These calculated values have been blurred a little, so none is exact

{"compound": "HfZrO4", "space_group": "Pc", "system": "C_O-Y_Hf pair, an ordered alloy", "method": "approximate HSE06", "remark": "the host may rearrange around C_O–Y_Hf(+5); C_O–Y_Hf(+5) may not be converged; the host may rearrange around C_O(+6); C_O(+6) may not be converged; the host may rearrange around Y_Hf(+1)", "binding energy (Fermi level at the host's own trapped hole's level) [eV]": 0.62}
{"compound": "wurtzite AlN", "system": "substitutional beryllium on the aluminum sublattice paired with a Be_Al substitution", "method": "approximate HSE06", "neutral complex dissociation energy [eV]": 0.76}
{"compound": "4H-SiC", "space_group": "P63mc", "system": "1NN complex of Cl on the C sublattice with F at an interstitial site", "method": "approximate HSE06", "remark": "at or just beyond a band edge in HSE06", "E(-1/-2) − E_VBM [eV]": 4.48}
{"compound": "HfO2", "space_group": "Pca21", "system": "complex of a La atom occupying a Hf site and a vacancy on the O site", "method": "approximate HSE06", "+1/0 charge-state transition energy above the VBM [eV]": 3.58}
{"compound": "tetragonal SrTiO3", "system": "vacancy of Ti next to interstitial H", "method": "approximate HSE06", "remark": "sensitive to the host's soft mode; the perfect host can distort, which the reference lacks; the host may rearrange around v_Ti–H_i(+1)", "+1/-3 thermodynamic level (from VBM) [eV]": 0.99}
{"compound": "wurtzite ZnO", "system": "Ga in place of one Zn atom beside a F_O substitution", "method": "approximate HSE06", "association energy for F_O(+1) + Ga_Zn(+1) → F_O–Ga_Zn(+2) [eV]": -1.06}
{"compound": "2H-MoS2", "space_group": "P63/mmc", "system": "complex of a Nb_Mo substitution and a P_S substitution", "method": "approximate HSE06", "binding energy (attraction positive) for Nb_Mo(-1) + P_S(-1) → Nb_Mo–P_S(-2) [eV]": -0.74}
{"compound": "α-Al2O3", "system": "Y-on-Al substitution next to substitutional Ge on the Al site", "method": "approximate HSE06", "binding energy in the neutral charge state [eV]": -0.22}